Estimates, from a fitted model

Columns: ML-estimated fundamental gap [eV]; ML-estimated thermal conductivity κ [W/(m K)]; ML-estimated mean atomic volume [Å³]; ML-estimated Debye temperature θ_D [kelvin]
AsIO: 2.54 2.0 25.3 161
C₄H₆Te₄Tc: 1.35 2.1 17.30 166
ZnSrBaSb₂ (No. 36): 0.63 0.9 33.2 204
ReCsS₄: 1.90 1.5 29.5 136
Ga4P4Ru: 1.68 5.9 18.13 415
MoErSBr₇: 1.83 0.77 31.5 128
BiV₂GdS₈: 0.98 1.1 22.0 246
In₀.₈Sb₁.₂Te₀.₃: 0.31 7.5 30.5 181
GaTe₀.₀₄CuS₀.₉₆Se: 2.06 3.2 20.4 295
Ti₂Sm₂Se₂O₅ (No. 139): 1.27 2.5 15.99 350
SbHo₄InS₉: 1.99 0.72 22.1 268
Ca1.5Ba3.5B3O9F: 5.84 1.8 14.48 363
Ba₇Si₅Se₁₅: 3.08 1.0 29.6 191
K3.6Na0.4Zr3Se15: 1.83 1.0 27.8 189
Immm Ca2CdSe3: 2.55 1.5 25.9 229
La2Sc6TiZn2O16: 3.97 2.7 12.00 533